{"compound": "amorphous Y₀.₅₆Zr₀.₂₄Ge₀.₂Ox", "method": "ML-r2SCAN+rVV10", "remark": "a learned potential made the glass", "bond length averaged over all bonds [Å]": 2.188}